At the ML-r²SCAN level, Bi₂P₄O₁₃ (space group C222₁) shows a vibrational free energy at 1000 K of -176 meV per atom.
At the ML-r²SCAN+rVV10 level, Sc₅S₆ (space group C2/m) shows a reflectance at 650 nm of 20.6 %.